Al10Cu2Pb3O20 (P-1) by ML-r²SCAN => valence-band hole effective mass 15.8 mₑ
AlC3AsH8Cl2 (P1) by ML-r2SCAN+rVV10 => valence-band hole effective mass 3.5 mₑ
RbK4CuAs2 (P63/mmc) by ML-r2SCAN+rVV10 => valence-band hole effective mass 3.9 mₑ
Ag2CrSe4 (I-42m) by ML-r2SCAN+rVV10 => valence-band hole effective mass 0.78 mₑ